# Approximate values from a learned model for materials that may not exist

Calculations on amorphous Ge$_{51}$As$_{49}$ with ML-r2SCAN+D3 (remark: a learned potential made the glass) yield an estimated E$_g$ excluding tail states of 1.34 eV.